Approximate values: calculated results with some random noise added.

Within the approximate r2SCAN+rVV10 with HSE06 band edges approximation, the Ec(ZrSe2) - Ec(HfSe2) for a ZrSe2/HfSe2 van der Waals heterostructure takes the value about -0.5 eV.
For reference, the approximate r2SCAN+rVV10 with HSE06 band edges Ec(PbI2) - Ec(SbI3) for a PbI2/SbI3 van der Waals heterostructure is about -0.81 eV.
Estimated Ec(PtTe2) - Ec(ZrNI) for a PtTe2/ZrNI van der Waals heterostructure (approximate r2SCAN+rVV10 with HSE06 band edges): about 0.50 eV.
Property: Ec(HfSSe) - Ec(WTeSe); system: HfSSe on WTeSe; approximate r2SCAN+rVV10 with HSE06 band edges value: -0.83 eV.
Method: approximate r2SCAN+rVV10 with HSE06 band edges; property: Ec(SnSe2) - Ec(CdI2); structure: a SnSe2/CdI2 van der Waals heterostructure; value: about -1.29 eV.
For MgI2 on HfNCl, approximate r2SCAN+rVV10 with HSE06 band edges gives the Ec(MgI2) - Ec(HfNCl) as about 1.30 eV.
Based on approximate r2SCAN+rVV10 with HSE06 band edges, the Ec(WSeS) - Ec(PtTe2) for WSeS on PtTe2 is estimated at about -0.14 eV.
Checked the approximate r2SCAN+rVV10 with HSE06 band edges Ec(ZrNI) - Ec(BiBrTe) for a ZrNI/BiBrTe van der Waals heterostructure and got 0.22 eV.
For a HfSSe/Bi2Te2S van der Waals heterostructure, the Ec(HfSSe) - Ec(Bi2Te2S) expected from approximate r2SCAN+rVV10 with HSE06 band edges is about 0.09 eV.
[approximate r2SCAN+rVV10 with HSE06 band edges] The Ec(LaOBr) - Ec(GeS) for LaOBr on GeS is 1.05 eV.
If you need the Ec(WTeS) - Ec(MoSeTe) for a WTeS/MoSeTe van der Waals heterostructure, approximate r2SCAN+rVV10 with HSE06 band edges gives about -1.0 eV.
For a CF/BiTeBr van der Waals heterostructure, we find the approximate r2SCAN+rVV10 with HSE06 band edges Ec(CF) - Ec(BiTeBr) to be about 1.4 eV.
Result for GeSe on ZrNI, approximate r2SCAN+rVV10 with HSE06 band edges level, Ec(GeSe) - Ec(ZrNI): 0.8 eV.
Within approximate r2SCAN+rVV10 with HSE06 band edges, the Ec(BiITe) - Ec(PtSe2) for BiITe on PtSe2 comes to about -0.3 eV.
For a HgI2/In2Se3-oct van der Waals heterostructure, the Ec(HgI2) - Ec(In2Se3-oct) expected from approximate r2SCAN+rVV10 with HSE06 band edges is about 1.72 eV.
Q: What is the approximate r2SCAN+rVV10 with HSE06 band edges Ec(MoSeTe) - Ec(ZnPS3) for a MoSeTe/ZnPS3 van der Waals heterostructure? A: 0.23 eV.
The Ec(ZrSe2) - Ec(PtSeTe) obtained with approximate r2SCAN+rVV10 with HSE06 band edges for a ZrSe2/PtSeTe van der Waals heterostructure (remark: unreliable, as it has next to no gap) is -1.0 eV.
